Machine-learning estimates (not simulated directly):

Calculations on melt-quenched amorphous Sr0.54Ga0.46O1.23 with an ML model of a learned potential yield a mass density (ρ) of 4.31 g/cc. Calculations on melt-quenched amorphous La0.51Al0.28Si0.21O1.6 with an ML model of a learned potential yield a mass density (ρ) of 4.76 g/cc. Calculations on melt-quenched amorphous S0.43As0.42Ge0.09Sb0.06 with an ML model of a learned potential yield a mass density (ρ) of 3.53 g/cc. With an ML model of a learned potential, we obtain for melt-quenched amorphous silicon titanium oxynitride (Ti/(Si+Ti) = 0.46, N/(N+O) = 0.24) a mass density (ρ) of 3.20 g/cc. With an ML model of a learned potential, we obtain for amorphous Sb15As9Se51S25 a mass density (ρ) of 4.15 g/cc. With an ML model of a learned potential, we obtain for amorphous Si50La50 oxynitride with 5% N a mass density (ρ) of 4.62 g/cc. Calculations on melt-quenched amorphous Se0.47Si0.27Sb0.19Ga0.07 with an ML model of a learned potential yield a mass density (ρ) of 4.08 g/cc. Calculations on amorphous Si76La14Ta10 oxynitride with 27% N with an ML model of a learned potential yield a mass density (ρ) of 3.73 g/cc. Calculations on melt-quenched amorphous Se0.57Si0.27S0.16 with an ML model of a learned potential yield a mass density (ρ) of 2.87 g/cc. Calculations on melt-quenched amorphous S0.84Sb0.09Ga0.07 with an ML model of a learned potential yield a mass density (ρ) of 2.64 g/cc. Calculations on Si-Sr-Al-O glass (cation ratio Si:Sr:Al = 51:39:10) with an ML model of a learned potential yield a mass density (ρ) of 3.30 g/cc. With an ML model of a learned potential, we obtain for La/Sc-doped SiO2 glass (15 cation % La and 8 cation % Sc) a mass density (ρ) of 2.92 g/cc. Calculations on melt-quenched amorphous yttrium gallium lanthanum oxynitride (Ga/(Y+Ga+La) = 0.43, La/(Y+Ga+La) = 0.09, N/(N+O) = 0.17) with an ML model of a learned potential yield a mass density (ρ) of 4.94 g/cc. With an ML model of a learned potential, we obtain for melt-quenched amorphous S0.57Te0.43 a mass density (ρ) of 4.02 g/cc. With an ML model of a learned potential, we obtain for amorphous Te22Se78 a mass density (ρ) of 4.57 g/cc. Calculations on amorphous Si65Ti35 oxynitride with 20% N with an ML model of a learned potential yield a mass density (ρ) of 2.90 g/cc. With an ML model of a learned potential, we obtain for amorphous Sc38Si34Ta16Al12 oxide a mass density (ρ) of 3.88 g/cc. With an ML model of a learned potential, we obtain for melt-quenched amorphous silicon magnesium tantalum titanium oxynitride (Mg/(Si+Mg+Ta+Ti) = 0.28, Ta/(Si+Mg+Ta+Ti) = 0.15, Ti/(Si+Mg+Ta+Ti) = 0.12, N/(N+O) = 0.2) a mass density (ρ) of 3.77 g/cc. With an ML model of a learned potential, we obtain for amorphous As45Ge11Se44 a mass density (ρ) of 4.27 g/cc. Calculations on amorphous Ge89Y11 oxynitride with 37% N with an ML model of a learned potential yield a mass density (ρ) of 4.14 g/cc. With an ML model of a learned potential, we obtain for melt-quenched amorphous La0.54Si0.25Al0.21O1.62 a mass density (ρ) of 4.85 g/cc. Calculations on melt-quenched amorphous As0.54Te0.36Sb0.1 with an ML model of a learned potential yield a mass density (ρ) of 5.37 g/cc. With an ML model of a learned potential, we obtain for melt-quenched amorphous Ta0.49Si0.32Y0.19O2.15 a mass density (ρ) of 5.35 g/cc. With an ML model of a learned potential, we obtain for amorphous As43La35Mg22 oxide a mass density (ρ) of 4.79 g/cc. With an ML model of a learned potential, we obtain for melt-quenched amorphous Se0.55As0.45 a mass density (ρ) of 4.25 g/cc. With an ML model of a learned potential, we obtain for melt-quenched amorphous Si0.9Mg0.1O1.9 a mass density (ρ) of 2.23 g/cc. Calculations on melt-quenched amorphous silicon magnesium lanthanum oxynitride (Mg/(Si+Mg+La) = 0.25, La/(Si+Mg+La) = 0.11, N/(N+O) = 0.38) with an ML model of a learned potential yield a mass density (ρ) of 3.31 g/cc. With an ML model of a learned potential, we obtain for amorphous Ge38As21Si10Ga31 a mass density (ρ) of 4.74 g/cc. With an ML model of a learned potential, we obtain for melt-quenched amorphous La0.72Si0.24Mg0.04O1.6 a mass density (ρ) of 5.42 g/cc. Calculations on amorphous Si79Ta21 oxynitride with 29% N with an ML model of a learned potential yield a mass density (ρ) of 3.70 g/cc. Calculations on melt-quenched amorphous silicon lanthanum yttrium oxynitride (La/(Si+La+Y) = 0.37, Y/(Si+La+Y) = 0.13, N/(N+O) = 0.21) with an ML model of a learned potential yield a mass density (ρ) of 4.60 g/cc. With an ML model of a learned potential, we obtain for amorphous As52Ta48 oxynitride with 8% N a mass density (ρ) of 5.31 g/cc.